Surrogate-model predictions

| Formula | Symmetry | Case | Functional | Remark | Result |
|---|---|---|---|---|---|
| rutile SnO₂ | - | zinc dopant on a tin site complexed with a copper dopant on a tin site | surrogate HSE06 | - | pairing energy for EF = Ev + Eg/2 (> 0 is attractive) 0.66 eV |
| w-AlN | - | sodium dopant on an aluminum site complexed with a carbon dopant on a nitrogen site | surrogate HSE06 | shallow levels aren't counted | ε(2-/3-) − Ev 4.01 eV |
| Ge-I | - | bismuth–vacancy pair (E center) | estimated HSE06 | - | pairing energy for n-type limit, EF = Ec (> 0 is attractive) 1.75 eV |
| BN | F4̄3m | rhenium hopping between interstitial positions, zinc-blende, q=+2 | ML-predicted HSE06 | - | migration barrier 2.25 eV |
| bixbyite In₂O₃ | - | interstitial copper atom complexed with the indium vacancy | estimated HSE06 | - | pairing energy for (V_In-Cuᵢ)⁻ from V_In²⁻ + Cuᵢ⁺ (> 0 is attractive) 3.88 eV |
| ZB GaAs | - | interstitial manganese atom complexed with a magnesium dopant on a gallium site | estimated HSE06 | shallow levels aren't counted | ε(0/-) − Ev 1.21 eV |
| alpha-Al₂O₃ | R3̄c | zinc dopant on an aluminum site complexed with a tin dopant on an aluminum site | surrogate HSE06 | - | pairing energy for p-type limit, EF = Ev (> 0 is attractive) -0.3 eV |
| beta-Ga₂O₃ | - | oxygen vacancy complexed with a lutetium dopant on a gallium site | ML-predicted HSE06 | - | pairing energy for (Lu_Ga-V_O)⁰ from Lu_Ga⁰ + V_O⁰ (> 0 is attractive) -0.11 eV |
| zincite (ZnO) | - | gallium dopant on a zinc site complexed with a carbon dopant on an oxygen site | ML-HSE06 | - | pairing energy for (C_O-Ga_Zn)⁺ from C_O⁰ + Ga_Zn⁺ (> 0 is attractive) 0.18 eV |
| Si | Fd3̄m | vacancy-assisted diffusion of substitutional chromium on silicon sites, diamond-cubic, q=-2 | ML-HSE06 | - | migration barrier 1.72 eV |
| SiC | F-43m | Ta migration by the interstitial mechanism, 3C, charge +3 | surrogate r²SCAN | - | migration barrier 2.02 eV |
| InGaZnO₄ | P2/m | zinc vacancy complexed with a manganese dopant on an indium site, atomically ordered alloy | ML-HSE06 | - | pairing energy for neutral defects (> 0 is attractive) 0.4 eV |